Estimates for ideal, clean interfaces

Q: What does ML-predicted r2SCAN+rVV10 give for the CuPd(110)/TaN-ended tungsten carbide-structured TaN(10−11) interface (remark: this method has passed no lab check, and failed one on pairs that react)?
A: The W<sub>sep</sub> is 3.14 J m-2.

Task: estimate the ML-predicted r2SCAN+rVV10 result for the ZnSnP<sub>2</sub>(110)/PbTe(110) interface.
Answer: W<sub>sep</sub> 0.59 J m-2

Task: estimate the ML-predicted r2SCAN+rVV10 result for the KMgH<sub>3</sub>(110)/AlP(100) interface.
Answer: W<sub>sep</sub> 1.15 J m-2

Task: estimate the ML-predicted r2SCAN+rVV10 result for the Pd<sub>20</sub>Te<sub>7</sub>(01-12)/PrOBr(001) interface (remark: this method failed a lab check: work of separation).
Answer: W<sub>sep</sub> 0.38 J m-2

Task: estimate the ML-predicted r2SCAN+rVV10 result for the ZrH<sub>2</sub>(101)/MgTiO<sub>3</sub>(0001) interface (remark: this method failed a lab check: work of separation).
Answer: W<sub>sep</sub> 0.83 J m-2

Task: estimate the ML-predicted r2SCAN+rVV10 result for the ScPt<sub>3</sub>(100)/In<sub>2</sub>S<sub>3</sub>(001) interface (remark: this method failed a lab check: work of separation).
Answer: W<sub>sep</sub> 1.74 J m-2

Q: What does ML-predicted r2SCAN+rVV10 give for the PtTe<sub>2</sub>(0001)/ZnSe(111)B interface (remark: this method failed a lab check: work of separation)?
A: The W<sub>sep</sub> is 0.5 J m-2.

Task: estimate the ML-predicted r2SCAN+rVV10 result for Fm-3m Co(100) on Pnma Cr3C2(101).
Answer: W<sub>sep</sub> 4.46 J m-2

Task: estimate the ML-predicted r2SCAN+rVV10 result for Fm-3m VN(100) on P6/mmm YSi2(10-11).
Answer: W<sub>sep</sub> 1.2 J m-2

Q: What does ML-predicted r2SCAN+rVV10 give for Fm-3m ThN(100) on I4/m Ba2CaWO6(001) (remark: this method failed a lab check: work of separation)?
A: The W<sub>sep</sub> is 1.84 J m-2.

Task: estimate the ML-predicted r2SCAN+rVV10 result for the Ti<sub>2</sub>AlC(0001)/CoSi(111) interface.
Answer: W<sub>sep</sub> 5.01 J m-2

Q: What does ML-predicted r2SCAN+rVV10 give for the Li<sub>2</sub>Se(111)/Al<sub>5</sub>C<sub>3</sub>N(0001) interface?
A: The W<sub>sep</sub> is 0.42 J m-2.

Task: estimate the ML-predicted r2SCAN+rVV10 result for the CuInO<sub>2</sub>(11-20)/cubic CsPbBr<sub>3</sub>(100) interface.
Answer: W<sub>sep</sub> 0.8 J m-2

Q: What does ML-predicted r2SCAN+rVV10 give for the BaSb<sub>2</sub>O<sub>6</sub>(10-12)/SnO(001) interface?
A: The W<sub>sep</sub> is 0.55 J m-2.

Task: estimate the ML-predicted r2SCAN+rVV10 result for the YbSi<sub>2</sub>(10-11)/Tm(10-11) interface.
Answer: W<sub>sep</sub> 2.47 J m-2

Task: estimate the ML-predicted r2SCAN+rVV10 result for the Y<sub>3</sub>Ge<sub>5</sub>(001)/NdS<sub>2</sub>(100) interface (remark: this method failed a lab check: work of separation).
Answer: W<sub>sep</sub> 1.02 J m-2

Task: estimate the ML-predicted r2SCAN+rVV10 result for the NbTe<sub>2</sub>(20-1)/TiSi(110) interface.
Answer: W<sub>sep</sub> 0.94 J m-2

Q: What does ML-predicted r2SCAN+rVV10 give for Fm-3m La(111) on P6222 TaGe2(0001)?
A: The W<sub>sep</sub> is 2.8 J m-2.

Q: What does ML-predicted r2SCAN+rVV10 give for P63/mmc Be(0001) on P6/mmm NbB2(10-11)?
A: The W<sub>sep</sub> is 2.79 J m-2.

Task: estimate the ML-predicted r2SCAN+rVV10 result for the Ni(001)/IrO<sub>2</sub>(100) interface (remark: this method has passed no lab check, and failed one on pairs that react).
Answer: W<sub>sep</sub> 3.46 J m-2

Task: estimate the ML-predicted r2SCAN+rVV10 result for the AlGaN<sub>2</sub>(110) [wurtzite (10-10)]/SrAu<sub>2</sub>O<sub>4</sub>(100) interface.
Answer: W<sub>sep</sub> 2.5 J m-2

Task: estimate the ML-predicted r2SCAN+rVV10 result for the Au(100)/Ag<sub>2</sub>SO<sub>4</sub>(111) interface (remark: this method failed a lab check: work of separation).
Answer: W<sub>sep</sub> 1.22 J m-2

Task: estimate the ML-predicted r2SCAN+rVV10 result for the ScPt<sub>3</sub>(100)/Mo<sub>2</sub>B(001) interface.
Answer: W<sub>sep</sub> 5.59 J m-2

Q: What does ML-predicted r2SCAN+rVV10 give for the MgSiAs<sub>2</sub>(001)/ZnTe(100) interface?
A: The W<sub>sep</sub> is 1.29 J m-2.

Q: What does ML-predicted r2SCAN+rVV10 give for the MnGa(001)/ZrSe<sub>3</sub>(001) interface (remark: this method failed a lab check: work of separation)?
A: The W<sub>sep</sub> is 1.83 J m-2.

Task: estimate the ML-predicted r2SCAN+rVV10 result for the HfMo<sub>2</sub>(111)/WN(0001) interface.
Answer: W<sub>sep</sub> 6.46 J m-2

Q: What does ML-predicted r2SCAN+rVV10 give for the Tl(10-11)/CaAgAs(10-10) interface (remark: this method failed a lab check: work of separation)?
A: The W<sub>sep</sub> is 1.2 J m-2.

Task: estimate the ML-predicted r2SCAN+rVV10 result for the Hf<sub>3</sub>AlN(001)/YCu<sub>5</sub>(0001) interface.
Answer: W<sub>sep</sub> 3.13 J m-2

Task: estimate the ML-predicted r2SCAN+rVV10 result for the Ir(110)/CaF<sub>2</sub>(110) interface (remark: this method failed a lab check: work of separation).
Answer: W<sub>sep</sub> 1.17 J m-2

Q: What does ML-predicted r2SCAN+rVV10 give for the Pb(001)/tetragonal zirconia-structured ZrO<sub>2</sub>(001) interface (remark: this method failed a lab check: a work of adhesion's change between two substrates)?
A: The W<sub>sep</sub> is 0.46 J m-2.

Q: What does ML-predicted r2SCAN+rVV10 give for the Sb<sub>2</sub>Te<sub>2</sub>Se(0001)/Sb<sub>2</sub>Te<sub>3</sub>(0001) interface?
A: The W<sub>sep</sub> is 0.33 J m-2.

Task: estimate the ML-predicted r2SCAN+rVV10 result for P4/mmm MnIr(112) on R-3c InF3(10-14) (remark: this method failed a lab check: work of separation).
Answer: W<sub>sep</sub> 1.99 J m-2